Estimates for ideal, clean interfaces

According to estimated r²SCAN+rVV10, tetragonal NbAs (103) covered by cubic YP (100) has a work of separation of 1.02 J/m². According to estimated r²SCAN+rVV10, orthorhombic GeS (100) covered by tetragonal FeF2 (001) has a work of separation of 0.48 J/m². At the estimated r²SCAN+rVV10 level, tetragonal CaO2 (001) covered by rutile-type RuO2 (100) (remark: this method failed a lab check: work of separation) shows a work of separation of 0.66 J/m². At the estimated r²SCAN+rVV10 level, Pm-3m YPd3(100) on P63/mmc Zn(0001) shows a work of separation of 3.02 J/m². According to estimated r²SCAN+rVV10, orthorhombic Nb2C (100) covered by hexagonal Co (10-11) has a work of separation of 3.33 J/m². According to estimated r²SCAN+rVV10, orthorhombic perovskite BaTiO3 (010) covered by cubic HfRu (110) (remark: this method failed a lab check: work of separation) has a work of separation of 2.26 J/m². At the estimated r²SCAN+rVV10 level, delafossite PtCoO2 (0001) covered by cubic YMg (110) shows a work of separation of 5.48 J/m². At the estimated r²SCAN+rVV10 level, orthorhombic Ca2Ge (001) covered by monoclinic Ga4GeO8 (001) shows a work of separation of 1.76 J/m².